According to ML-r2SCAN, tetragonal K2Na3La2Bi3Se10O40 (space group #129) has an estimated band gap E_g of 3.7 eV.
At the ML-r2SCAN level, In and Sc on each other's sites in Sc4In2N (space group I41/amd) (charge: 0) shows a swap energy ΔE_swap for two nearby atoms of 3.3 eV.
According to ML-r2SCAN+rVV10 with HSE06 band edges, orthorhombic AlInN2(110) [wurtzite (10-10)] covered by anti-ThCr2Si2-type La2BiO2(101) (remark: this method failed a lab check) has an n-type Schottky barrier of 0.3 eV.
According to ML-r2SCAN, a-Si20.5Ta8Ti3.5O68 (remark: a learned potential made the glass) has an estimated energy gap including band tails of 3.7 eV.
According to ML-r2SCAN, the (10-10) facet of hexagonal YbPdTl (space group #189) has a surface energy per unit area of 1.0 J/m².
According to an ML model of a dielectric-dependent hybrid+SOC, β-In0.25Ga1.75O3/β-Al1.5Ga0.5O3 on β-Al0.25In0.25Ga1.5O3(−201) (remark: this method failed a lab check) has a conduction band offset E_c(second layer) − E_c(first layer) of 1.2 eV.
At the ML-r2SCAN+rVV10 with HSE06 band edges level, monolayer PdSe2 on ZrSiS (remark: this method failed a lab check) shows an n-type Schottky barrier of 1.1 eV.
According to ML-r2SCAN with HSE06 band edges, a film of AuIn2 on Si(110) (remark: this method failed a lab check) has an n-type Schottky barrier of 0.7 eV.
According to ML-r2SCAN, Sc2PtAu (space group Fm-3m) has a heat of formation of -1.1 eV per atom.
According to an ML model of a dielectric-dependent hybrid+SOC, the CaZrO3/KTaO3 interface grown on LaScO3(001) (remark: this method failed a lab check) has a conduction band offset E_c(second layer) − E_c(first layer) of -2.0 eV.
According to ML-r2SCAN, Ca2Al13Zn2Ge3AsP16 (space group P-1) has a heat of formation of -0.6 eV per atom.
According to ML-r2SCAN+rVV10, Pnma TiB(001) on P-1 HfZrO4(001) [baddeleyite (001)] (remark: this method failed a lab check) has an ideal work of separation (W_sep) of 2.9 J/m².
According to ML-r2SCAN+rVV10, the (01-12) facet of rhombohedral Al2Hf5N3 (space group #166) has a workfunction of 3.6 eV.
According to ML-HSE06, monoclinic Mg3Ga2Sn2SiN8 (space group #7) has an estimated band gap E_g of 3.0 eV.
According to an ML model of a dielectric-dependent hybrid+SOC, the BiAlO3/La0.5Y0.5Al0.75Sc0.25O3 interface grown on SrTiO3(001) (remark: this method failed a lab check) has a valence band offset E_v(first layer) − E_v(second layer) of 0.9 eV.
According to ML-r2SCAN, tetragonal MgMnW2 (space group #123) has a heat of formation of 0.3 eV per atom.
At the ML-r2SCAN level, monoclinic Nd2InGe (space group #11) (remark: 4f levels left out) shows an estimated band gap E_g of 0.0 eV.
At the ML-r2SCAN on a learned potential's paths level, Al migration by the vacancy mechanism in YbPd2Al3 (space group P6/mmm) (path: the easiest) shows an activation energy for migration of 0.9 eV.
At the ML-r2SCAN+rVV10 level, single-layer α-In2Se3 (octahedral In down) contacted by Ga(010) shows an energy per unit area to separate the interface into unrelaxed slabs of 1.8 J/m².
According to ML-r2SCAN+rVV10, amorphous La95Ba5 oxynitride with 43% N (remark: a learned potential made the glass) has a dens. of 6.0 g/cm3.
At the ML-HSE06+SOC level, the InxGa1−xAs (x = 0.4375)/In0.3125Ga0.6875As0.8125P0.1875 interface grown on GaAs(001) (remark: this method failed a lab check) shows a valence band offset E_v(first layer) − E_v(second layer) of 0.1 eV.
At the ML-r2SCAN+D3 level, a-AsTeSe (atomic ratio As:Te:Se = 16:25:59) (remark: a learned potential made the glass) shows a formation energy per atom of 0.1 eV per atom.
According to ML-r2SCAN, an amorphous SiO2/HfO2 stack with an oxide layer whose cations are 75% titanium and 25% terbium (remark: a learned potential made the glass; this method failed a lab check; the HfO2 is largely crystalline) has a threshold voltage shift of -0.13 V.
According to ML-r2SCAN+rVV10, C16H13IN2O3 (space group Cc) has an effective hole mass of 9 m₀.